Machine-learning estimates.

crystal & space group & functional & ρ(300 K) [μΩ cm] \\
\hline
Zr2PSe2 & R3, #146 & ML-DFT-PBEsol & 54 \\
Li2GeAs & F-43m, #216 & ML-DFT-r2SCAN & 32.5 \\
TiWP2 & P-6m2, #187 & ML-PBEsol + spin-orbit coupling & 27.7 \\
LuScN & P3m1 & ML-DFT-r2SCAN & 34.5 \\
Ta3Te5 & C2/m, #12 & ML-DFT-r2SCAN & 220 \\
Ti2V2TcIr9 & P4/nmm, #129 & ML-DFT-PBEsol & 20.9 \\
Ca5Al2Zn18Cu12Ag6 & Pmmm & ML-DFT-PBEsol & 12.8 \\
HfTiMnIr & F-43m, #216 & ML-DFT-r2SCAN & 13.0 \\
Zr4Se & P2/c, #13 & ML-DFT-r2SCAN & 126 \\
Zr4BN & I-4m2, #119 & ML-DFT-r2SCAN & 54 \\
Ac2Si3Sn3Ru4 & C2/m, #12 & ML-DFT-r2SCAN & 56 \\
half-Heusler MgCuSn & - & ML-PBEsol + spin-orbit coupling & 5.8 \\